{"formula": "(P,Eu)Ox-inserted amorphous SiO₂/HfO₂ (inserted cations: 75% P, 25% Eu)", "xc": "ML-r²SCAN", "remark": "a learned potential made the glass; this method failed a lab check; the HfO2 is largely crystalline", "Vt shift [V]": -0.468}
{"formula": "(101)-oriented BaMgGe surface", "sg": "Pnma, no. 62", "xc": "ML-RPBE", "DFT-RPBE adsorption energy E_ads of H [eV]": -0.29}
{"formula": "S₆₁As₂₀Si₁₄Ge₅ glass", "xc": "an ML model of a learned potential", "density [g/cm3]": 2.33}
{"formula": "glassy Mo₆₆Ni₁₄Al₁₃Cu₇", "xc": "ML-r²SCAN", "remark": "a learned potential made the glass; the modulus is about 15% above a fully relaxed glass's", "Young modulus [GPa]": 162}
{"formula": "NbBO₄(110) (I4₁/amd)/As₂Te₃(201) (C2/m) interface", "xc": "ML-r2SCAN+rVV10 with HSE06 band edges", "band offset VBM(NbBO₄) − VBM(As₂Te₃) [eV]": -3.83}
{"formula": "InPb2Br5", "sg": "I4/mcm", "xc": "ML-HSE06", "high-frequency dielectric constant": 5.62}
{"formula": "thulium monoarsenide", "sg": "Fm3̄m, no. 225", "xc": "ML-r²SCAN", "ΔHf [eV per atom]": -1.82}
{"formula": "(102̄)-oriented KCeAgSe₃ surface", "sg": "P2₁/m, no. 11", "case": "from the bulk band edges", "xc": "ML-r²SCAN", "IP [eV]": 4.60}
{"formula": "PF5", "sg": "Pnma", "case": "(001) surface, from the bulk band edges", "xc": "ML-r2SCAN+rVV10", "IP [eV]": 10.36}
{"formula": "Cs₂NaTlSi₂Se₆", "sg": "P1, no. 1", "xc": "ML-HSEsol", "static dielectric constant": 9.2}
{"formula": "Sr₂ZrSnSi₂O₁₀", "sg": "P1̄, no. 2", "case": "Hᵢ defect", "xc": "an ML model of the study of a defect (r2SCAN, against HSE06's band edges)", "remark": "further charges may be stable", "defect formation energy at mid-gap under the most favorable growth conditions [eV]": 0.58}
{"formula": "Mg₄Ga₃Ni₃Pt₂", "sg": "C2/m, no. 12", "xc": "ML-r²SCAN", "bare plasma frequency ωpl [eV]": 4.86}
{"formula": "(100)-oriented Y₂Ru₃Si₅ surface", "sg": "P4/mnc, no. 128", "xc": "ML-r²SCAN", "E_surf [J/m2]": 1.83}
{"formula": "Cs₂PtCl₆(111) (Fm3̄m)/BeSe(110) (F4̄3m) stack", "xc": "ML-r2SCAN+rVV10", "remark": "this method failed a lab check", "work of separation W_sep [J/m2]": 0.15}
{"formula": "K₂Sr₃Br₈", "sg": "C2/m, no. 12", "xc": "ML-r²SCAN", "ε_elec from r2SCAN": 2.52}
{"formula": "Cmcm TiSi2(010) on P21/c TaON(100)", "xc": "ML-r2SCAN+rVV10 with HSE06 band edges", "remark": "this method failed a lab check", "Schottky barrier Φn [eV]": 0.34}